These calculated values have been blurred a little, so none is exact

Crystal, Space group, System, Theory, Remark, Result
Si₂N₂O, "Cmc2₁, No. 36", O on the N site complexed with Al at the Si position, approximate HSE06 hybrid DFT, -, pair binding energy for (Al_Si–O_N)• from Al_Si× + O_N• (positive means attraction) 0.55 eV
m-ZrO₂, -, interstitial F atom complexed with Y at the Zr position, approximate HSE06 hybrid DFT, Y_Zr–F_i(0) can rearrange into a lower defect; the host may rearrange around Y_Zr–F_i(0); Y_Zr–F_i can rearrange into a lower defect; the host may rearrange around Y_Zr(+1); F_i(+1) can rearrange into a lower defect; F_i can rearrange into a lower defect, pair binding energy for Fermi level at the host's own trapped hole's level (positive means attraction) 1.92 eV
α-Al2O3, R-3c, C on Al's site next to Ca on Al's site, approximate HSE06 hybrid DFT, -, pair binding energy for (C_Al–Ca_Al)• from C_Al• + Ca_Al× (positive means attraction) 0.67 eV
α-quartz GeO₂, -, interstitial H atom complexed with an O vacancy, approximate HSE06 hybrid DFT, the host may rearrange around H_i(-1), pair binding energy for (V_O–Hᵢ)′ from V_O× + Hᵢ′ (positive means attraction) 0.29 eV
β-Ga2O3, C2/m, N on O's site next to Sn on Ga's site, approximate HSE06 hybrid DFT, -, pair binding energy for Fermi level in the middle of the gap (positive means attraction) 0.59 eV
cubic BAs, F-43m, As on B's site next to Be on B's site, approximate HSE06 hybrid DFT, -, pair binding energy for neutral pair from neutral constituents (positive means attraction) 2.1 eV
HfO2, Pca21, La on Hf's site next to Mg on Hf's site, approximate HSE06 hybrid DFT, the host may rearrange around La_Hf–Mg_Hf(+1); the host may rearrange around Mg_Hf(+1), pair binding energy for (La_Hf–Mg_Hf)• from La_Hf× + Mg_Hf• (positive means attraction) 1.39 eV
hexagonal La₂O₃, "P3̄m1, No. 164", native O interstitial complexed with Hf at the La position, approximate HSE06 hybrid DFT, -, pair binding energy for (Hf_La–Oᵢ)• from Hf_La• + Oᵢ× (positive means attraction) 0.29 eV